Predictions of a model fitted to DFT for materials that may not exist (not simulated directly)

Formula & Space group & Method & Result \\
\hline
ScTaNb$_4$(010) surface & P$\bar{1}$, no. 2 & ML-RPBE & E$_{ads}$(N) from RPBE -2.6 eV \\
IrSnAs(100) surface & F$\bar{4}$3m, no. 216 & ML-r²SCAN & DFT-r2SCAN adsorption energy of atomic fluorine -0.5 eV \\
ordered GeTe$_{0.125}$Se$_{0.75}$S$_{0.125}$(11$\bar{2}$3) surface & R$\bar{3}$c, no. 167 & ML-RPBE & E$_{ads}$(C) from RPBE 4.4 eV \\
TeC(111) surface & Fm$\bar{3}$m, no. 225 & an ML model of the study of adsorption in HSE06 (starting from r2SCAN's structures) & HSE06 ΔE$_{ads}$(H) -0.2 eV \\